Estimates, from a fitted model

# ML-estimated T_m [K]; ML-estimated formation energy [eV per atom]; ML-estimated bulk modulus [GPa]; ML-estimated volume per atom [Å³]
TmCu3Cl9 is 720 -1.3 19.6 23.5
RbBrF4 (rubidium tetrafluorobromate(III)) is 443 -1.7 14.8 18.88
RbHgBr3 is 611 -1.2 19.2 34.9
Gd3C2 is 1757 -0.43 62 21.0
CeEuPb3 is 1317 -0.67 46.6 30.4
RbTbBr4 is 936 -2.2 14.2 35.7
KMnTlBF7 is 769 -2.8 32.0 15.44
InCl3 (indium(III) chloride) is 681 -1.4 13.4 26.5